Estimates, from a fitted model

Columns: ML-estimated band gap E_g [electron volts]; ML-estimated Debye temperature θ_D [K]; ML-estimated Young's modulus [GPa]; ML-estimated enthalpy of formation from the elements [eV/atom]
Pb0.8Sr0.2Se [Fm-3m] 0.64 181 66 -0.82
Br5 I4 Pb2 Tl5 2.51 107 21 -0.81
Sr0.3Ca0.7Rb2GeSe4 2.54 177 29 -1.31
B1 Cl1 O1 7.81 243 20 -1.89
Mg0.93Ni0.07O 5.42 922 300 -2.96
Ag1 Be3 P1 S6 3.06 383 78 -0.76
Li0.75K0.25I 5.78 165 22 -1.49
Si0.5Ti0.5O2 4.21 727 240 -3.20
K0.5Cs1.5Hg3Ge2S8 2.74 162 31 -0.67
Ti0.965P0.0578V0.0102O1.967 3.21 646 210 -3.23
Ga1 K3 Te3 [P2_1/c] 2.23 148 19 -1.02
Ag2 Sc2 Se6 Si1 1.55 222 61 -1.05
Al2 Fe1 S4 1.93 366 78 -1.15
N4 Ti3 0.89 768 370 -1.55
Li2CdSiSe4 [Pna21] 2.91 237 41 -0.98
Ag3 Ga1 Li1 Te4 1.38 157 31 -0.38